orthorhombic CuBaRb2SbSe5 [Fddd] was studied in ML-r2SCAN meta-GGA, where its shear modulus equals 8.7 GPa. cubic Pt17Co12 [I-43m] was studied in ML-r2SCAN, quasi-harmonic to first order, where its mean linear thermal expansion at 300 K by r2SCAN equals 10.9 10⁻⁶/K.